Machine-learning estimates, not calculations

Crystal & Theory & Work of separation [J/m²] \\
\hline
orthorhombic AlTaO$_{4}$ (010) on a cubic Li$_{2}$AgSb (100) substrate & ML-estimated r²SCAN+rVV10 & 1.37 \\
Pnnm CaCl2(100) on Pnma Sr2Si(010) & ML-estimated r²SCAN+rVV10 & 0.59 \\